Machine-learning estimates, not calculations

At the estimated r2SCAN+rVV10 level, Nb(110) on NiGe(210) (MnP structure) (remark: this method has passed no lab check, and failed one on pairs that react) shows an interfacial cleavage energy of 3.36 J/m².
According to estimated r2SCAN+rVV10, a CuZn (110) coating on TiO2-terminated SrTiO3 (001) (remark: this method failed a lab check: a work of adhesion's change between two substrates) has an interfacial cleavage energy of 0.93 J/m².